Surrogate-model predictions

- Fddd TiGe₂(010)/Pm3̄m YPt₃(111) junction: ML-r2SCAN+rVV10 work of separation 2.97 J/m^2
- P63/mmc Co(0001) on R-3 NiTiO3(0001): ML-r2SCAN+rVV10 (remark: this method failed a lab check: work of separation) work of separation 0.79 J/m^2